Learned estimates of DFT results for possibly hypothetical materials (not simulated directly).

When Ga3Cu11Ge9Pt33 (I4mm) is calculated with ML-r2SCAN meta-GGA, the resistivity at 300 K is 23 μΩ cm.
We ran ML-r2SCAN+rVV10 on a-Al-Si-Ca-O-N (cation ratio Al:Si:Ca = 43:37:20, N/(N+O) = 0.22) (remark: a learned potential made the glass) and found that its Young's modulus is 117 GPa.
When Al5PbLa8 (I-4) is calculated with ML-r2SCAN meta-GGA, the shear modulus is 20 GPa.
When Cd2Nb2O7 (Fd-3m) is calculated with ML-r2SCAN+U (remark: without LO-TO splitting), the highest zone-center phonon frequency is 890 cm⁻¹.
We ran ML-r2SCAN+U on Mo2TcVCsO10 (P4/mmm) (T = 300 K) and found that its isotopically pure lattice thermal conductivity is 3 W/(m K).
We ran ML-r2SCAN meta-GGA on a-Fe–Co–B–O (42 at.% Fe, 19 at.% Co, 31 at.% B and 8 at.% O) (remark: a learned potential made the glass; the modulus is about 15% above a fully relaxed glass's) and found that its Young's modulus is 192 GPa.
We ran ML-r2SCAN meta-GGA on NiAu7Zn4 (P-1) and found that its bulk modulus is 137 GPa.
When AgPO3 (Pbca) is calculated with ML-r2SCAN+rVV10, the predicted band gap is 2.5 eV.
We ran ML-r2SCAN meta-GGA on Sn3Cu2La2 (Cmcm) and found that its formation energy is -0.6 eV per atom.
When NbSn3S4 (P2/m) is calculated with ML-r2SCAN, quasi-harmonic to first order, the mean linear thermal expansion at 300 K by r2SCAN is 17 10⁻⁶/K.
We ran ML-r2SCAN meta-GGA on Zr4Sc3Ti8As16Se8 (R3) and found that its predicted band gap is 0.0 eV.
We ran ML-r2SCAN meta-GGA on NbTl3O4 (I-42m) and found that its formation energy is -1.7 eV per atom.